# Machine-learning estimates for possibly hypothetical materials

[ML-r²SCAN+rVV10] Al(111) on IrSi(011) (MnP structure) (remark: this method failed a lab check): ideal work of separation = 2.61 J m⁻²
[an ML model of a dielectric-dependent hybrid+SOC] β-Al0.75In0.25GaO3/β-AlGaO3 on β-Al0.25Ga1.75O3(010) (remark: this method failed a lab check): VBM of β-Al0.75In0.25GaO3 relative to β-AlGaO3 = 0.03 eV
[ML-r2SCAN meta-GGA] Au3Ru on amorphous HfO2 (remark: a learned potential made the glass; this method failed a lab check): eWF = 4.83 eV
[ML-r2SCAN meta-GGA] amorphous zirconium aluminum oxide (Al/(Zr+Al) = 0.38) (remark: a learned potential made the glass): low-frequency dielectric constant = 18.2
[ML-r2SCAN meta-GGA] La4Sn4Sr6Ta in No. 123: estimated band gap = 0.00 eV
[ML-rev-vdW-DF2] CNbS3Sc4 in No. 164: estimated band gap = 0.00 eV
[ML-r²SCAN+rVV10] H8K3Rb5 in No. 166: hole eff. mass = 1.22 mₑ
[ML-r²SCAN+rVV10] CuSbSe in Pnma, neutral Cu vacancy, Cu-rich: defect formation enthalpy ΔH_f = 0.03 eV
[ML-r2SCAN meta-GGA] Ag2B7Ga4Li3O19 in No. 5: average electron effective mass = 0.59 mₑ
[ML-r²SCAN+rVV10 with HSE06 band edges] C2/m MgV2O6(001) on I-42d CuAlS2(101): VBM of MgV2O6 relative to CuAlS2 = -2.67 eV
[ML-r²SCAN+rVV10 with HSE06 band edges] Au(111) coating on CaO(110): Schottky barrier Φ_n = 2.85 eV
[ML-HSEsol] Cd7Mg24AlPTe31 in R3m: estimated band gap = 2.37 eV
[ML-HSE06+SOC] interface of In0.0625Ga0.9375Sb with GaSb, coherently strained to (110)-oriented In0.0625Ga0.9375Sb (remark: this method failed a lab check): VBM of In0.0625Ga0.9375Sb relative to GaSb = 0.01 eV
[ML-r2SCAN meta-GGA] CHf5Pt3 in No. 193, (10-10) facet: surface energy = 1.95 J m⁻²
[ML-r2SCAN meta-GGA] a-(Zr0.94Hf0.06)O2 (remark: a learned potential made the glass): low-frequency dielectric constant = 24.1
[ML-r2SCAN meta-GGA] In3SbAs2 in Cmc21, (100) surface: E_vac − E_VBM = 5.06 eV
[ML-r2SCAN meta-GGA] a-HfO2 with a largely disordered Zn metal gate (remark: a learned potential made the glass; this method failed a lab check): eWF = 3.90 eV
[ML-r2SCAN meta-GGA] Ge4IrRh in No. 15, (2 0 -1) facet: vacuum work function = 4.60 eV
[ML-r2SCAN meta-GGA] CuO7Pt2Sn in No. 2, (0 0 1) facet: surface energy = 1.08 J m⁻²
[ML-r²SCAN+rVV10] Cs3Ru2I6Cl3 in P63/mmc: hole eff. mass = 3.8 mₑ
[ML-r2SCAN meta-GGA] amorphous Cu-Zr-La alloy (17 at.% Zr and 14 at.% La, balance Cu) (remark: a learned potential made the glass; the modulus is about 15% above a fully relaxed glass's): E-modulus = 63 GPa
[ML-r²SCAN with HSE06 band edges] Au2Ga in contact with Si(100) (remark: this method failed a lab check): Schottky barrier Φ_n = 0.69 eV
[ML-r2SCAN meta-GGA] Al2AuLa8 in No. 12: formation energy per atom = -0.31 eV atom⁻¹
[ML-r2SCAN meta-GGA] Ru in No. 194, dilute-limit Au incorporation: enthalpy of dissolution of the solute from its elemental form = 1.45 eV
[ML-r²SCAN+D4] Er3NdS6 in No. 11, (1 0 -2) facet (remark: 4f levels left out): E_vac − E_VBM = 6.22 eV
[ML-r2SCAN meta-GGA] Ge5Sc6 in No. 71, (1 2 3) facet: vacuum work function = 3.89 eV
[ML-r2SCAN meta-GGA] a-HfAlON (29.3 at.% Hf, 8.8 at.% Al, 42.1 at.% O and 19.8 at.% N) (remark: a learned potential made the glass): low-frequency dielectric constant = 20.2
[ML-r²SCAN with hybrid band edges] a-Al0.6Y0.4O1.29N0.14/Ge interface (remark: a learned potential made the glass; this method failed a lab check): conduction band offset (barrier for electrons) = 2.57 eV
[ML-RPBE] Ag3GaLa2Pd8Zn4 in No. 123, (1 1 2) facet: DFT-RPBE adsorption energy E_ads of O = -0.23 eV
[ML-r2SCAN meta-GGA] Fe2K3NaO8 in No. 164, neutral vacancy on the oxygen sublattice (V_O), O-rich: defect formation enthalpy ΔH_f = 0.81 eV
[an ML model of the study of adsorption in HSE06+D4 (starting from r²SCAN's structures)] C19H19NO in No. 9, (2 0 -1) facet: F adsorption energy (HSE06+D4) = 0.55 eV
[ML-r²SCAN with HSE06 band edges] ScPd in contact with AlGaN2(000-1) (remark: this method failed a lab check): Schottky barrier Φ_n = 1.52 eV